Estimated by a model fitted to DFT

Compound & Method & Remark & Ideal work of separation [J/m²] \\
\hline
Ru (10-10)/RbLaS2 (10-11) interface & estimated r2SCAN+rVV10 & this method failed a lab check: work of separation & 1.6 \\
film of Si(111) on PtF$_4$(110) & estimated r2SCAN+rVV10 & - & 2.85 \\
film of TaP(001) on ZrH$_2$(112) & estimated r2SCAN+rVV10 & - & 4.06 \\
film of CaO(100) on cubic GaN(100) & estimated r2SCAN+rVV10 & - & 1.45 \\
film of CoB(001) on Li(110) & estimated r2SCAN+rVV10 & - & 2.62 \\
P-3m1 Co2AlSi2(01-11) on Fm-3m Rh(100) & estimated r2SCAN+rVV10 & - & 5.24 \\
film of fcc Co(100) on BiOBr(001) & estimated r2SCAN+rVV10 & this method failed a lab check: work of separation & 0.51 \\
film of LaNi$_2$(100) on Ba$_2$ZnBi$_2$(010) & estimated r2SCAN+rVV10 & this method failed a lab check: work of separation & 1.39 \\
P63/mcm Sc5Si3(0001) on P63/mmc TlInS2(0001) & estimated r2SCAN+rVV10 & this method failed a lab check: work of separation & 1.59 \\
film of V$_2$C(010) on CuGaSe$_2$(101) & estimated r2SCAN+rVV10 & this method failed a lab check: work of separation & 2.57 \\
film of YZn(111) on c-BN(111)B & estimated r2SCAN+rVV10 & this method failed a lab check: work of separation & 3.72 \\
film of Cd(0001) on CoB(210) & estimated r2SCAN+rVV10 & - & 1.85 \\